# Estimates from a network trained on simulations for known or invented materials (not calculations)

| Formula | Theory | Remark | Threshold voltage shift [V] |
|---|---|---|---|
| SiO2/HfO2 (amorphous, dipole layer: Rb oxide, cation dose: 3.6×10¹⁴/cm²) | ML-r²SCAN | a learned potential made the glass; this method failed a lab check; the HfO2 is largely crystalline | -2.192 |
| amorphous SiO2/HfO2 interface with 3.6×10¹⁴ cations per cm² (50% Ba, 50% Zr) added as an oxide layer | ML-r²SCAN | a learned potential made the glass; this method failed a lab check; the HfO2 is largely crystalline | -0.860 |
| stack with a mixed oxide of aluminum (75%) and germanium (25%) between amorphous SiO2 and amorphous HfO2 | ML-r²SCAN | a learned potential made the glass; this method failed a lab check; the HfO2 is largely crystalline | 0.176 |
| stack with a mixed oxide of cerium (75%) and uranium (25%) between amorphous SiO2 and amorphous HfO2 | ML-r²SCAN | a learned potential made the glass; this method failed a lab check; the HfO2 is largely crystalline | -0.432 |
| stack with a mixed oxide of scandium (50%) and tellurium (50%) between amorphous SiO2 and amorphous HfO2 | ML-r²SCAN | a learned potential made the glass; this method failed a lab check; the HfO2 is largely crystalline | -0.478 |
| stack with a mixed oxide of boron (50%) and promethium (50%) between amorphous SiO2 and amorphous HfO2 | ML-r²SCAN | a learned potential made the glass; this method failed a lab check; the HfO2 is largely crystalline | -0.371 |
| stack with a mixed oxide of gallium (75%) and indium (25%) between amorphous SiO2 and amorphous HfO2 | ML-r²SCAN | a learned potential made the glass; this method failed a lab check; the HfO2 is largely crystalline | 0.047 |
| amorphous SiO2/HfO2 with an oxide layer of 75% Ti and 25% P | ML-r²SCAN | a learned potential made the glass; this method failed a lab check; the HfO2 is largely crystalline | -0.207 |
| amorphous SiO2/HfO2 interface with 10.9×10¹⁴ cations per cm² (50% Al, 50% Ta) added as an oxide layer | ML-r²SCAN | a learned potential made the glass; this method failed a lab check; the HfO2 is largely crystalline | 0.065 |
| amorphous SiO2/HfO2 with an oxide layer of 75% Ti and 25% V | ML-r²SCAN | a learned potential made the glass; this method failed a lab check; the HfO2 is largely crystalline | -0.172 |
| stack with a mixed oxide of antimony (75%) and cesium (25%) between amorphous SiO2 and amorphous HfO2 | ML-r²SCAN | a learned potential made the glass; this method failed a lab check; the HfO2 is largely crystalline | -0.865 |
| stack with a mixed oxide of boron (75%) and niobium (25%) between amorphous SiO2 and amorphous HfO2 | ML-r²SCAN | a learned potential made the glass; this method failed a lab check; the HfO2 is largely crystalline | -0.137 |
| stack with a mixed oxide of holmium (75%) and beryllium (25%) between amorphous SiO2 and amorphous HfO2 | ML-r²SCAN | a learned potential made the glass; this method failed a lab check; the HfO2 is largely crystalline | -0.279 |
| stack with a mixed oxide of boron (75%) and actinium (25%) between amorphous SiO2 and amorphous HfO2 | ML-r²SCAN | a learned potential made the glass; this method failed a lab check; the HfO2 is largely crystalline | -0.379 |
| amorphous SiO2/HfO2 with an oxide layer of Po | ML-r²SCAN | a learned potential made the glass; this method failed a lab check; the HfO2 is largely crystalline | -0.844 |
| amorphous SiO2/HfO2 with an oxide layer of 75% Sc and 25% Li | ML-r²SCAN | a learned potential made the glass; this method failed a lab check; the HfO2 is largely crystalline | -0.406 |